Wherever a method is named below, the value is a machine-learned estimate of what it would give, not a calculation or measurement. Some random noise has been added.

The estimated HSE06 result for the pair stabilization energy (energy saved by combining two neutral defects into a neutral complex) of the nearest-neighbour pair of H at a site normally held by P and In occupying one Ga site in GaP (F-43m) is 0.8 eV.
In this work, the incremental interstitial binding energy for the complex formed when the Na_i defect joins the vacancy-centred Te2V cluster in Si (Fd-3m) (remark: all defects neutral) at the estimated HSE06 level is 1.8 eV.
System: the nearest-neighbour configuration of an interstitial Pd atom and a single Ti interstitial in diamond; functional: estimated HSE06; association energy (energy released on pairing, with all species neutral): about 4.0 eV.
If you need the neutral-interstitial binding energy for the vacancy-centred AlV cluster in Ge (Fd-3m) after capturing an interstitial Ni atom, estimated HSE06 gives 2.5 eV.
The interstitial trapping energy (energy before capture minus energy after, neutral charge states throughout) for a cluster of four B substituted next to a vacancy in Si (Fd-3m) after capturing an extra Ag atom between lattice sites, according to estimated HSE06, is 3.7 eV.
If you need the total neutral-cluster binding energy for the vacancy-dopant cluster BeB2V in Si (Fd-3m), estimated HSE06 gives about 2.7 eV.
In the estimated HSE06 description of the Mg2Ga2V cluster in Ge (Fd-3m), the total binding energy (neutral cluster relative to all its separate neutral parts, positive if bound) is 3.7 eV.
Here the dopant segregation energy for S at an interstitial site at the junction of GdSi and SiGe(110) (remark: an idealized interface) is given by estimated r2SCAN as -6.8 eV.
Going by estimated r2SCAN, the minimum segregation energy (interface minus semiconductor interior, at the most favourable site) for the Sn-on-Ge substitution placed at the ScGe-on-Ge(001) interface (remark: an idealized interface) should be 0.0 eV.
Entry for a defect pair in SiGe with an extra Li atom between lattice sites next to one Sr atom in place of a host Si atom: estimated HSE06 binding energy (cost of moving the two defects far apart, all species neutral) = 2.0 eV.
The pair dissociation energy (energy needed to split the neutral pair into isolated neutral defects) that estimated HSE06 assigns to the 1NN complex of the Hf adatom with a single C atom replacing Se in monolayer MoSe2 is 1.9 eV.
The relaxed separation energy per unit area that estimated r2SCAN assigns to TiN(001) deposited over 3.8e14 atoms/cm² of O on WC-ended W2C(110) (ζ-Fe2N structure) (remark: not checked against measurements) is 1.33 J/m².
Within the estimated r2SCAN+rVV10 approximation, the work of separation for the V(110)/NaF(001) (rock salt structure) boundary decorated with N at an areal density of 11.2 nm^-2 (remark: this method failed a lab check: a work of adhesion's change between two substrates) takes the value 0.63 J/m².
Property: segregation energy (dopant energy at the best interface site minus that inside the semiconductor); system: the Cr interstitial where PdGa5 (relaxed from COD 1522867) meets Si(001) (remark: an idealized interface); estimated r2SCAN value: -1.3 eV.
